Surrogate-model predictions

{"formula": "monoclinic HfO2", "case": "Li on Hf's site next to Sn on Hf's site", "xc": "ML-predicted HSE06", "remark": "shallow levels aren't counted", "location of ε(-3/-5) above the valence band edge [eV]": 5.04}
{"formula": "cubic Y2O3", "sg": "Ia-3", "case": "Hf_Y-Mn_i pair", "xc": "ML-estimated HSE06", "remark": "shallow levels aren't counted", "thermodynamic charge transition level (+3/+2) from the valence band [eV]": 2.35}
{"formula": "tetragonal rutile SnO2", "case": "substitutional Ca on the Sn site adjacent to S occupying one O site", "xc": "estimated HSE06", "binding energy (positive if they attract) (Ca_Sn(0) + S_O(+4) → Ca_Sn–S_O(+4)) [eV]": 4.8}
{"formula": "alpha-Al2O3", "sg": "R-3c", "case": "nearest-neighbour configuration of an interstitial Mn atom and substitutional F on the O site", "xc": "ML-HSE06", "fixed-charge binding energy (q = +2) [eV]": -0.24}
{"formula": "2H-WSe2", "case": "1NN complex of one C atom in an interstitial position with a single S atom replacing Se", "xc": "estimated HSE06", "binding energy (positive if they attract) (S_Se(0) + C_i(+2) → S_Se–C_i(+2)) [eV]": 0.27}
{"formula": "4H-SiC", "case": "Cu_C-Mg_Si complex", "xc": "surrogate HSE06", "remark": "shallow levels aren't counted", "(0/-1) level measured from the valence band maximum [eV]": 1.34}
{"formula": "sphalerite ZnSe", "case": "Mo_Zn substitutional defect as a nearest neighbour of a single Zn vacancy", "xc": "estimated HSE06", "remark": "shallow levels aren't counted", "ε(-1/-2) above the valence band maximum [eV]": 2.03}
{"formula": "zinc-blende CdTe", "case": "Y at a site normally held by Cd directly beside Al substituting for Cd", "xc": "ML-predicted HSE06", "binding energy for all-neutral constituents [eV]": -0.22}
{"formula": "bixbyite Sc2O3", "case": "nearest-neighbour pair of Be substituting for Sc and an interstitial H atom", "xc": "ML-predicted HSE06", "remark": "shallow levels aren't counted", "+2/+1 level, VBM-referenced [eV]": 0.58}
{"formula": "zinc-blende ZnTe", "case": "Cl on Te's site next to Zr on Zn's site", "xc": "surrogate HSE06", "remark": "shallow levels aren't counted", "ε(+3/+1) − E_V [eV]": 0.72}
{"formula": "zinc-blende SiGe", "case": "P-on-Si substitution with an extra K atom between lattice sites as its nearest neighbour, an ordered alloy", "xc": "ML-estimated HSE06", "remark": "shallow levels aren't counted", "E_C − ε(+2/0) [eV]": 0.26}
{"formula": "AlAs", "sg": "F-43m", "case": "Sr migration by the interstitial mechanism, zinc-blende, charge +2", "xc": "ML-predicted HSE06", "long-range migration barrier [eV]": 1.51}
{"formula": "LiTaO3", "case": "interstitial Se atoms, q = -2, rhombohedral", "xc": "surrogate r2SCAN", "kinetic barrier to long-range diffusion [eV]": 1.13}
{"formula": "w-AlN", "case": "single B atom replacing Al with Al substituting for N as its nearest neighbour", "xc": "surrogate HSE06", "pair binding energy (Al_N(+1) + B_Al(0) → Al_N–B_Al(+1)) [eV]": 2.28}
{"formula": "α-GaN", "case": "Se_N-Cl_i pair", "xc": "ML-HSE06", "binding energy (positive if they attract) (Se_N(+1) + Cl_i(-1) → Se_N–Cl_i(0)) [eV]": 0.57}
{"formula": "rock-salt MgO", "case": "Na on Mg's site next to Zr on Mg's site", "xc": "ML-HSE06", "remark": "shallow levels aren't counted", "energy of the 0/-1 transition above the valence band top [eV]": 5.96}